{"compound": "beryllium in hexagonal close-packed cobalt at 550 K", "method": "ML-r2SCAN", "intergranular segregation free energy [eV]": -0.28}
{"compound": "Pd(Li) alloy at 650 K", "method": "ML-r2SCAN", "intergranular segregation free energy [eV]": -0.01}
{"compound": "Ag(Fe) alloy at 850 K", "method": "ML-r2SCAN", "intergranular segregation free energy [eV]": -0.10}
{"compound": "Mn in Pd at 850 K", "method": "ML-r2SCAN", "intergranular segregation free energy [eV]": -0.01}
{"compound": "Cu(Rh) alloy at 850 K", "method": "ML-r2SCAN", "intergranular segregation free energy [eV]": -0.13}
{"compound": "Cu(Li) alloy at 900 K", "method": "ML-r2SCAN", "intergranular segregation free energy [eV]": -0.23}
{"compound": "Ni(Mg) alloy at 900 K", "method": "ML-r2SCAN", "intergranular segregation free energy [eV]": -0.55}
{"compound": "Ir(Mg) alloy at 400 K", "method": "ML-r2SCAN", "intergranular segregation free energy [eV]": -0.48}
{"compound": "W(Os) alloy at 500 K", "method": "ML-r2SCAN", "intergranular segregation free energy [eV]": -1.25}
{"compound": "Mo(Zr) alloy at 550 K", "method": "ML-r2SCAN", "intergranular segregation free energy [eV]": -0.63}
{"compound": "Ti(In) alloy at 750 K", "method": "ML-r2SCAN", "intergranular segregation free energy [eV]": -0.23}
{"compound": "B in Ni at 800 K", "method": "ML-r2SCAN", "intergranular segregation free energy [eV]": -1.59}
{"compound": "Au(Br) alloy at 550 K", "method": "ML-r2SCAN", "intergranular segregation free energy [eV]": -0.57}
{"compound": "Rh(Sr) alloy at 550 K", "method": "ML-r2SCAN", "intergranular segregation free energy [eV]": -1.85}
{"compound": "Ni(Ca) alloy at 600 K", "method": "ML-r2SCAN", "intergranular segregation free energy [eV]": -1.62}
{"compound": "Al(Mn) alloy at 550 K", "method": "ML-r2SCAN", "intergranular segregation free energy [eV]": -0.10}
{"compound": "Mo(Co) alloy at 500 K", "method": "ML-r2SCAN", "intergranular segregation free energy [eV]": -1.07}
{"compound": "Al(Re) alloy at 500 K", "method": "ML-r2SCAN", "intergranular segregation free energy [eV]": -0.30}
{"compound": "carbon in hexagonal close-packed cobalt at 550 K", "method": "ML-r2SCAN", "intergranular segregation free energy [eV]": -0.56}
{"compound": "Pd(Se) alloy at 600 K", "method": "ML-r2SCAN", "intergranular segregation free energy [eV]": -0.73}
{"compound": "Re in Mo at 550 K", "method": "ML-r2SCAN", "intergranular segregation free energy [eV]": -0.32}
{"compound": "Tl in Pt at 850 K", "method": "ML-r2SCAN", "intergranular segregation free energy [eV]": -0.42}
{"compound": "W(Bi) alloy at 700 K", "method": "ML-r2SCAN", "intergranular segregation free energy [eV]": -2.32}
{"compound": "Mg in Ru at 700 K", "method": "ML-r2SCAN", "intergranular segregation free energy [eV]": -0.57}
{"compound": "As in Al at 450 K", "method": "ML-r2SCAN", "intergranular segregation free energy [eV]": -0.50}
{"compound": "F in Ni at 500 K", "method": "ML-r2SCAN", "intergranular segregation free energy [eV]": -1.47}
{"compound": "Ru(Na) alloy at 400 K", "method": "ML-r2SCAN", "intergranular segregation free energy [eV]": -0.99}
{"compound": "Mo(Cr) alloy at 550 K", "method": "ML-r2SCAN", "intergranular segregation free energy [eV]": -0.41}
{"compound": "K in Ag at 800 K", "method": "ML-r2SCAN", "intergranular segregation free energy [eV]": -0.79}
{"compound": "Al(Sc) alloy at 500 K", "method": "ML-r2SCAN", "intergranular segregation free energy [eV]": -0.38}
{"compound": "Pt(Zn) alloy at 850 K", "method": "ML-r2SCAN", "intergranular segregation free energy [eV]": 0.02}
{"compound": "vanadium in hexagonal close-packed cobalt at 600 K", "method": "ML-r2SCAN", "intergranular segregation free energy [eV]": -0.16}